ML-r2SCAN+rVV10 with HSE06 band edges gives CuPd(110) on LiTaO3(11−20) (lithium niobate structure) an electron injection barrier of 1.7 eV. ML-r2SCAN+rVV10 with HSE06 band edges gives the Ni (111)/Ta₃N₅ (011) (pseudobrookite type) interface an electron injection barrier of 0.3 eV. ML-r2SCAN+rVV10 with HSE06 band edges gives the Ga (010)/Al₂O₃ (0001) (corundum structure) interface an electron injection barrier of 4.9 eV. ML-r2SCAN+rVV10 with HSE06 band edges gives the Rh (111)/Ga₂O₃ (0001) (corundum structure) interface an electron injection barrier of 2.1 eV. ML-r2SCAN+rVV10 with HSE06 band edges predicts that the Co (0001)/BaO-terminated BaSnO₃ (001) (cubic perovskite type) interface has an electron injection barrier of -0.4 eV. ML-r2SCAN+rVV10 with HSE06 band edges gives the Na (110)/Sb₂O₃ (100) (valentinite type) interface an electron injection barrier of 0.2 eV. ML-r2SCAN+rVV10 with HSE06 band edges gives the V (110)/AlPO₄ (10−12) (berlinite type) interface an electron injection barrier of 2.8 eV. ML-r2SCAN+rVV10 with HSE06 band edges gives the Y (0001)/AlF₃ (01−12) (rhombohedral trifluoride type) interface an electron injection barrier of 2.5 eV. ML-r2SCAN+rVV10 with HSE06 band edges predicts that the Cd (0001)/LiF (110) (rock salt type) interface has an electron injection barrier of 5.8 eV. ML-r2SCAN+rVV10 with HSE06 band edges gives the NiAl (110)/AlF₃ (11−20) (rhombohedral trifluoride type) interface an electron injection barrier of 1.9 eV. ML-r2SCAN+rVV10 with HSE06 band edges gives the Os (0001)/MgTiO₃ (10−14) (ilmenite type) interface an electron injection barrier of 1.4 eV. ML-r2SCAN+rVV10 with HSE06 band edges predicts that the Sb (0001)/Y₂Si₂O₇ (110) (thortveitite type) interface has an electron injection barrier of 3.3 eV. ML-r2SCAN+rVV10 with HSE06 band edges predicts that TiAl(101) on Si3N4(0001) (β-silicon nitride structure) has an electron injection barrier of 3.5 eV. ML-r2SCAN+rVV10 with HSE06 band edges predicts that the Bi (0001)/NaCl (001) (rock salt type) interface has an electron injection barrier of 3.2 eV. ML-r2SCAN+rVV10 with HSE06 band edges predicts that the Cu (001)/CaF₂ (110) (fluorite type) interface has an electron injection barrier of 4.2 eV. ML-r2SCAN+rVV10 with HSE06 band edges predicts that the Al (111)/GaPO₄ (01−12) (berlinite type) interface has an electron injection barrier of 2.0 eV.